Approximate values: calculated results with some random noise added.

The entry for rhombohedral Al2O3(0001) on Bi2Se3(0001) records the approximate r2SCAN+rVV10 with HSE06 band edges VBM of Al2O3 relative to Bi2Se3 as about -1.40 eV.
System: the hydrogen interstitial at the interface between Al0.25Ga0.75As and the GaAs(001) substrate (at a coverage of 0.78 × 10¹⁴ atoms cm⁻²); functional: approximate r²SCAN; interfacial segregation energy relative to bulk Al0.25Ga0.75As: -0.03 eV.
When Fe substituting for Al, Ga or In at the In0.5Al0.5P/In0.5Ga0.5P(001) interface (at a coverage of 1.55 × 10¹⁴ atoms cm⁻²) is treated with approximate HSE, the interfacial segregation energy relative to bulk In0.5Ga0.5P is about 0.0 eV.
The interfacial segregation energy relative to bulk Si0.5Ge0.5 for a substitutional Te impurity (Ge or Si site) at the Si0.5Ge0.5-on-Si(110) interface (at a coverage of 0.6 × 10¹⁴ atoms cm⁻²) (remark: the alloy is an ordered stand-in), according to approximate r²SCAN, is 0.0 eV.
Approximate r²SCAN | O in the Au matrix (T = 550 K) | free energy change per solute atom on segregation from the bulk to grain boundaries | -0.30 eV
The approximate r²SCAN value of the dopant segregation energy (interface minus Si bulk) for a substitutional As impurity (Ge or Si site) at the Si0.75Ge0.25-on-Si(110) interface (at a coverage of 0.6 × 10¹⁴ atoms cm⁻²) (remark: the alloy is an ordered stand-in) is about -0.01 eV.
With exchange and correlation described by approximate r²SCAN, the 3D migration barrier for Ni migration by the interstitial mechanism in ZnTe (F-43m, zinc-blende, charge 0) is 0.12 eV.
Q: What is the approximate HSE energy for Ge-site substitution in the second atomic layer of Ge with respect to the main interfacial site for indium replacing germanium or silicon at the interface between the Ge layer and the Si0.25Ge0.75(001) substrate (at a coverage of 1.59 × 10¹⁴ atoms cm⁻²) (remark: the alloy is an ordered stand-in)? A: about -0.01 eV.
Evaluating the CBM of PtSeTe relative to WTeSe for a bilayer with PtSeTe on top of WTeSe with approximate r2SCAN+rVV10 with HSE06 band edges gives about -0.78 eV.
Q: What is the approximate HSE energy at the top of the highest solute-atom jump for Ge migration by the vacancy mechanism in SiC (F-43m, 3C, on Si's site, paired with a vacancy of Si, charge -1, unpaired electrons: 3) (remark: If the spin changes on the way, to 1 unpaired electrons, the barrier in r2SCAN could be as low as 3.52 eV; If the spin changes on the way, to 1 unpaired electrons, the barrier in HSE06 could be as low as 3.47 eV)? A: about 4.08 eV.
As for Cl on Te's site next to In on Cd's site in zinc-blende CdTe (F-43m), the binding energy of the complex (positive means attraction) for Cl_Te• + In_Cd• → (Cl_Te–In_Cd)•• with approximate HSE comes out at -1.05 eV.
